Estimates for ideal, clean interfaces

When orthorhombic YGe₃(010) on a cubic RbHgF₃(100) substrate is calculated with estimated r²SCAN+rVV10 (remark: this method failed a lab check: work of separation), the interface separation energy is 4.62 J m⁻².
We ran estimated r²SCAN+rVV10 on orthorhombic ZrGe₂(001) on a NaCl-type ThGe(100) substrate and found that its interface separation energy is 1.76 J m⁻².
We ran estimated r²SCAN+rVV10 on bcc Na(110) on a hexagonal C(0001) substrate and found that its interface separation energy is 0.45 J m⁻².
When I4/mmm TiAl3(001) on Fm-3m Ca(111) is calculated with estimated r²SCAN+rVV10, the interface separation energy is 1.89 J m⁻².
When tetragonal Nb₅Se₄(100) on an orthorhombic Rh₂S₃(001) substrate is calculated with estimated r²SCAN+rVV10 (remark: this method failed a lab check: work of separation), the interface separation energy is 1.5 J m⁻².
We ran estimated r²SCAN+rVV10 on cubic ZrRu(110) on a tetragonal Ni₃P(100) substrate and found that its interface separation energy is 3.93 J m⁻².
When P42/n Nb3Si(100) on P6/mmm ScB2(11-20) is calculated with estimated r²SCAN+rVV10, the interface separation energy is 4.45 J m⁻².
When P4/mmm CuAu(101) on P-31m Li2ZrF6(10-10) is calculated with estimated r²SCAN+rVV10 (remark: this method failed a lab check: work of separation), the interface separation energy is 0.35 J m⁻².
When orthorhombic Ru₄Si₃(010) on an orthorhombic Bi₂SiO₅(100) substrate is calculated with estimated r²SCAN+rVV10 (remark: this method failed a lab check: work of separation), the interface separation energy is 2.03 J m⁻².
When tetragonal CuAl₂(110) on a L12 CuAu₃(100) substrate is calculated with estimated r²SCAN+rVV10, the interface separation energy is 2.98 J m⁻².
When P6/mmm LaZn5(0001) on P-3m1 CaMg2Sb2(0001) is calculated with estimated r²SCAN+rVV10 (remark: this method failed a lab check: work of separation), the interface separation energy is 1.33 J m⁻².
We ran estimated r²SCAN+rVV10 on Heusler Co₂MnSn(100) on a rock-salt GdSb(100) substrate and found that its interface separation energy is 2.84 J m⁻².